Calculated results with some random noise added

With approximate r2SCAN meta-GGA, we obtain for Ta interstitial migration in tetragonal strontium titanate (SrTiO3) in I4/mcm (tetragonal, 5+ charge state) a migration energy (Em) for three-dimensional transport of 3.48 eV.